Estimates, from a fitted model

For each compound: ML-estimated band-gap energy [electron volts]; ML-estimated volume per atom [Å³]
Ba7Zr(BSe3)6 is 2.07, 27.4
LiMn0.4Mg0.6VO4 is 2.13, 11.07
Ga2BP3O12 is 6.95, 12.00
tetragonal Mg0.96Zn0.04Nb2O6 [#136] is 3.83, 11.27
trigonal Na3PrAs2 [#164] is 0.98, 24.3
NaFeAuS3 is 1.30, 21.6
CdIn2Te3.6Se0.4 is 1.26, 33.8
Rb3Nb0.4Ta1.6AsS11 is 2.05, 26.1